Estimates from a network trained on simulations for materials that may not exist (not calculations):

With ML-r2SCAN with HSE06 band edges, we obtain for ScB12 on Ge(110) (remark: this method failed a lab check) a Schottky barrier height for electrons of 0.44 eV.
Calculations on a Nb₃In contact to AlN(0001) with ML-r2SCAN with HSE06 band edges (remark: this method failed a lab check) yield a Schottky barrier height for electrons of 2.50 eV.
With ML-r2SCAN with HSE06 band edges, we obtain for TaPt3 on α-Ga2O3(0001) (remark: this method failed a lab check) a Schottky barrier height for electrons of 0.94 eV.
With ML-r2SCAN with HSE06 band edges, we obtain for IrSn on AlN(000-1) (remark: this method failed a lab check) a Schottky barrier height for electrons of 3.20 eV.
Calculations on a VRh contact to 6H-SiC(0001) with ML-r2SCAN with HSE06 band edges (remark: this method failed a lab check) yield a Schottky barrier height for electrons of 1.10 eV.
Calculations on CuS2 on Si(001), with segregated Ge with ML-r2SCAN with HSE06 band edges (remark: this method failed a lab check) yield a Schottky barrier height for electrons of 0.21 eV.
Calculations on an YPd₃ contact to Ge(110) with ML-r2SCAN with HSE06 band edges (remark: this method failed a lab check) yield a Schottky barrier height for electrons of 0.58 eV.
With ML-r2SCAN with HSE06 band edges, we obtain for a Mo₃Si contact to GaN(0001̄) (remark: this method failed a lab check) a Schottky barrier height for electrons of 0.58 eV.
With ML-r2SCAN with HSE06 band edges, we obtain for a Hf₃Ge₂ contact to GaN(0001) (remark: this method failed a lab check) a Schottky barrier height for electrons of 0.43 eV.
With ML-r2SCAN with HSE06 band edges, we obtain for an ErS contact to O-terminated diamond(111) (remark: this method failed a lab check; 4f levels left out) a Schottky barrier height for electrons of 4.13 eV.
With ML-r2SCAN with HSE06 band edges, we obtain for a Zr₂Cu contact to O-terminated diamond(001) (remark: this method failed a lab check) a Schottky barrier height for electrons of 3.23 eV.
With ML-r2SCAN with HSE06 band edges, we obtain for an YSi contact to CdS(101̄0) (remark: this method failed a lab check) a Schottky barrier height for electrons of -0.08 eV.
With ML-r2SCAN with HSE06 band edges, we obtain for a CoIn₃ contact to c-BN(001) (remark: this method failed a lab check) a Schottky barrier height for electrons of 3.11 eV.
Calculations on a ScRu contact to F-terminated diamond(001) with ML-r2SCAN with HSE06 band edges (remark: this method failed a lab check) yield a Schottky barrier height for electrons of 0.62 eV.
With ML-r2SCAN with HSE06 band edges, we obtain for ZrCu5 on diamond(111) (remark: this method failed a lab check) a Schottky barrier height for electrons of 4.11 eV.
Calculations on an Y₃Au₂ contact to Ge(111) with ML-r2SCAN with HSE06 band edges (remark: this method failed a lab check) yield a Schottky barrier height for electrons of 0.38 eV.
With ML-r2SCAN with HSE06 band edges, we obtain for a PtBi₂ contact to 3C-SiC(110) (remark: this method failed a lab check) a Schottky barrier height for electrons of 0.71 eV.
Calculations on a PdSn contact to 6H-SiC(0001) with ML-r2SCAN with HSE06 band edges (remark: this method failed a lab check) yield a Schottky barrier height for electrons of 1.29 eV.
Calculations on a ScCu₂Ga contact to AlGaAs₂(001) with ML-r2SCAN with HSE06 band edges (remark: this method failed a lab check) yield a Schottky barrier height for electrons of 0.59 eV.
With ML-r2SCAN with HSE06 band edges, we obtain for a VSn₂ contact to BP(001) (remark: this method failed a lab check) a Schottky barrier height for electrons of 1.13 eV.
Calculations on a Ca contact to AlGaN₂(0001) with ML-r2SCAN with HSE06 band edges (remark: this method failed a lab check) yield a Schottky barrier height for electrons of 0.92 eV.
Calculations on a Mo₃S₄ contact to Ge(111) with ML-r2SCAN with HSE06 band edges (remark: this method failed a lab check) yield a Schottky barrier height for electrons of 0.49 eV.
With ML-r2SCAN with HSE06 band edges, we obtain for a MoAl₅ contact to Ga₂AsSb(110) (remark: this method failed a lab check) a Schottky barrier height for electrons of 0.08 eV.
With ML-r2SCAN with HSE06 band edges, we obtain for a VIr₃ contact to SiGe(001) (remark: this method failed a lab check) a Schottky barrier height for electrons of 0.77 eV.
With ML-r2SCAN with HSE06 band edges, we obtain for a BaGe contact to c-BN(110) (remark: this method failed a lab check) a Schottky barrier height for electrons of 1.51 eV.
Calculations on a Ni₂In contact to c-BN(110) with ML-r2SCAN with HSE06 band edges (remark: this method failed a lab check) yield a Schottky barrier height for electrons of 2.67 eV.
With ML-r2SCAN with HSE06 band edges, we obtain for a NbTe₂ contact to AlGaN₂(0001) (remark: this method failed a lab check) a Schottky barrier height for electrons of 0.94 eV.
Calculations on a RhBi₂ contact to CdS(0001) with ML-r2SCAN with HSE06 band edges (remark: this method failed a lab check) yield a Schottky barrier height for electrons of 0.20 eV.
With ML-r2SCAN with HSE06 band edges, we obtain for Mo3Si on AlGaN2(10-10) (remark: this method failed a lab check) a Schottky barrier height for electrons of 1.75 eV.
Calculations on a RhGe contact to InGaP₂(110) with ML-r2SCAN with HSE06 band edges (remark: this method failed a lab check) yield a Schottky barrier height for electrons of 0.90 eV.
With ML-r2SCAN with HSE06 band edges, we obtain for an ErSi contact to ZnO(0001) (remark: this method failed a lab check; 4f levels left out) a Schottky barrier height for electrons of -0.59 eV.
Calculations on a RhTe contact to Si(111) with ML-r2SCAN with HSE06 band edges (remark: this method failed a lab check) yield a Schottky barrier height for electrons of 0.52 eV.